Rough figures, taken from calculations and perturbed at random

monoclinic gallium sesquioxide, Va(Ga)–Be(Ga) complex
functional: approximate hybrid DFT (HSE06)
remark: Be_Ga–v_Ga(+1) can rearrange into a lower defect; a lower state of Be_Ga–v_Ga(+1) may be missing; Be_Ga–v_Ga(0) can rearrange into a lower defect; Be_Ga–v_Ga can rearrange into a lower defect
transition level below conduction band (+1/0): 2.35 eV

alpha-Al2O3 (R-3c), C on O's site next to Mg on Al's site
functional: approximate hybrid DFT (HSE06)
remark: C_O–Mg_Al(+5) may not be converged; C_O(+6) may not be converged
binding energy (positive if they attract) (C_O(+6) + Mg_Al(-1) → C_O–Mg_Al(+5)): 2.95 eV

wurtzite gallium mononitride, B(Ga)–B(Ga) complex
functional: approximate hybrid DFT (HSE06)
transition level above valence band (+1/0): 0.32 eV

polar orthorhombic hafnium(IV) oxide (Pca21), Ti(Hf)–Sr(Hf) complex
functional: approximate hybrid DFT (HSE06)
transition level above valence band (-3/-4): 5.79 eV

c-elemental silicon, Ga(Si)–Au(Si) complex
functional: approximate hybrid DFT (HSE06)
binding energy (positive if they attract) (Au_Si(+1) + Ga_Si(-1) + h⁺ → Au_Si–Ga_Si(+1)): 1.19 eV

zincite (zinc monoxide), Zn(i)–Cu(Zn) complex
functional: approximate hybrid DFT (HSE06)
remark: Cu_Zn–Zn_i(+2) has rearranged away from the named sites
binding energy (positive if they attract) (Cu_Zn(0) + Zn_i(+2) → Cu_Zn–Zn_i(+2)): 0.66 eV

magnesium monoxide (Fm-3m), Va(O)–N(O) complex
functional: approximate hybrid DFT (HSE06)
transition level above valence band (+1/0): 3.68 eV

2H-moly disulfide (P63/mmc), Se(S)–Re(Mo) complex
functional: approximate hybrid DFT (HSE06)
remark: the donor level of Re_Mo is probably too deep
binding energy (positive if they attract) (between neutral defects): 0.18 eV

Sc2O3 (Ia-3), Zr migration by the interstitial mechanism, bixbyite, charge +4
functional: approximate DFT (r2SCAN)
migration barrier (in all three dimensions): 2.57 eV

ordered Hf0.5Zr0.5O2 (Pc), C(O)–Al(Hf) complex, an ordered alloy
functional: approximate hybrid DFT (HSE06)
remark: the host may rearrange around Al_Hf–C_O(+5); Al_Hf–C_O(+5) may not be converged
transition level below conduction band (+5/+3): 2.87 eV

h-BN (P63/mmc), Be on B's site next to C on B's site
functional: approximate hybrid DFT (HSE06)
binding energy (positive if they attract) (Be_B(-1) + C_B(0) → Be_B–C_B(-1)): 0.25 eV

zinc-blende Si0.5Ge0.5, P(Ge)–B(Ge) complex, an ordered alloy
functional: approximate hybrid DFT (HSE06)
binding energy (positive if they attract) (Fermi level at the valence band's top): 0.56 eV